# Learned estimates of DFT results for real and hypothetical materials

Al₀.₅₆₂₅Ga₀.₄₃₇₅As₀.₉₃₇₅P₀.₀₆₂₅/InₓAl₁₋ₓAs (x = 0.3125), (001) orientation, at the in-plane lattice constant of GaAs; ML-HSE06 + spin-orbit coupling (remark: this method failed a lab check); conduction-band offset (second layer minus the first layer): -0.12 eV
Ca₂Mg₅Zr in Amm2, No. 38; ML-DFT-r2SCAN; bulk modulus: 34.8 GPa
ScZn5 in F-43m; ML-DFT-r2SCAN (remark: without LO-TO splitting); highest-frequency Γ mode without LO–TO splitting: 274 cm^-1
MnFe₂O₄ in R-3, No. 148, neutral O vacancy, O-rich; ML-DFT-r2SCAN; E_f: 4.34 eV
β-(InₓGa₁₋ₓ)₂O₃ (x = 0.25)/β-(AlₓGa₁₋ₓ)₂O₃ (x = 0.625), (010) orientation, at the in-plane lattice constant of β-Al₀.₇₅In₀.₂₅GaO₃; an ML model of a dielectric-dependent hybrid + spin-orbit coupling (remark: this method failed a lab check); conduction-band offset (second layer minus the first layer): 1.78 eV
NaC₂H in Pbcm, No. 57, (100) face; ML-RPBE; ΔE_N (RPBE): 1.91 eV
LaCuO₃(10-14) contact on tetragonal GeO₂(100); ML-r2SCAN+rVV10 with HSE06 band edges (remark: this method failed a lab check); n-type Schottky barrier: 2.10 eV
ScTiPt2 in C2; ML-DFT-r2SCAN; shear modulus μ: 51 GPa
TlCuI₂ in I-42d, No. 122; ML-DFT-r2SCAN; r2SCAN high-frequency relative permittivity: 6.02
amorphous yttrium hafnium strontium oxynitride (Hf/(Y+Hf+Sr) = 0.45, Sr/(Y+Hf+Sr) = 0.1, N/(N+O) = 0.2); ML-DFT-r2SCAN (remark: a learned potential made the glass); εs: 19.4
Ni₃B/CdTe(001) interface; ML-DFT-r2SCAN; interface energy: 1.29 J/m²
YNiTiS₅ in P4/nmm, No. 129; ML-DFT-HSE06; predicted Eg: 0.00 eV
C₂H₅LiS in P2₁/c, No. 14; ML-r2SCAN+rVV10; me*: 1.36 m₀
Hf₅Ti₂N₈ in P4₂/mcm, No. 132; ML-DFT-r2SCAN; formation energy per atom: -1.85 eV atom⁻¹
Rh2P on H-terminated diamond(110); ML-r2SCAN with HSE06 band edges (remark: this method failed a lab check); n-type Schottky barrier: 4.91 eV
CsAlS₂ in I4/mcm, No. 140, neutral Al vacancy, Al-rich; ML-DFT-r2SCAN; E_f: 6.54 eV
RhSbO4 in Pmc21; ML-DFT-r2SCAN; bulk modulus: 173 GPa
Ti₇Ga₅ReGe₄₉ in Im-3m, No. 229, (111) face; ML-r2SCAN+rVV10; work function φ: 4.57 eV
ThSiO₄(110)/RbNdSe₂(0001); ML-r2SCAN+rVV10 with HSE06 band edges (remark: 4f levels left out); valence-band offset (film minus the substrate): -5.67 eV
1L-GaSe on a NiSi₂(110) electrode; ML-r2SCAN+rVV10 with HSE06 band edges (remark: this method failed a lab check); n-type Schottky barrier: 1.31 eV
CaInGaTe₄ in I-4, No. 82; ML-DFT-r2SCAN; shear modulus μ: 7.0 GPa
Al in Fm-3m, dilute Cu solute; ML-DFT-r2SCAN; heat of solution with respect to the pure elemental solute: -0.09 eV
PtSiS in Pca21, (010) surface; ML-r2SCAN+rVV10; ionization potential (IP): 6.04 eV
Ca₃Mg₃Si₂Sn in F-43m, No. 216; ML-DFT-r2SCAN; ε∞: 15.0
Y3ScAl3Ge2 in P-62m; ML-DFT-r2SCAN; electrical resistivity at 300 K: 54 micro-ohm cm
interface between Cu(001) and Mo₂N(101); ML-r2SCAN+rVV10 (remark: this method failed a lab check); ideal work of separation (W_sep): 2.96 J/m²
La0.5Bi0.5LuO3/K0.5Ag0.5TaO3 on LaScO3(001); an ML model of a dielectric-dependent hybrid + spin-orbit coupling (remark: this method failed a lab check); conduction-band offset (second layer minus the first layer): -1.16 eV
CrGaO₃ in R3c, No. 161; ML-DFT-r2SCAN; predicted Eg: 2.69 eV
Cs4Ce4Zn4Te3Se9 in Cmcm; ML-r2SCAN+rVV10; me*: 8.1 m₀
Ca2TaAlAs4 in I-4, (100) surface; ML-DFT-r2SCAN; ionization potential (IP): 4.82 eV
TeAs₄W₃O₂₂ in R-3m, No. 166; ML-r2SCAN+U; ε∞: 4.31
Mg₄IrZn₂ in R-3m, No. 166; ML-DFT-r2SCAN; predicted Eg: 0.00 eV